{"compound": "KY", "space_group": "Pm-3m", "method": "ML-DFT (r2SCAN)", "formation energy per atom [eV atom⁻¹]": 0.24}
{"compound": "rhombohedral Ti2SiN4", "space_group": "R-3", "method": "ML-DFT (r2SCAN)", "estimated bandgap energy [eV]": 1.98}